Machine-learning estimates, not calculations

PaN(111) [Fm-3m]/TiW(110) [Fd-3m] [bcc (110)] interface
functional: ML-estimated r2SCAN+rVV10
work of separation W_sep: 3.79 J m⁻²

FeNi3(111) [Pm-3m]/CaCN2(11-20) [R-3m] interface
functional: ML-estimated r2SCAN+rVV10
remark: this method failed a lab check: work of separation
work of separation W_sep: 0.92 J m⁻²